MgNbNi6 in P4/mmm / ML-r2SCAN meta-GGA / bulk modulus: 188 GPa
CuPdGa2 in P21 / ML-r2SCAN meta-GGA / interband ε_2 at 1.25 eV: 33.5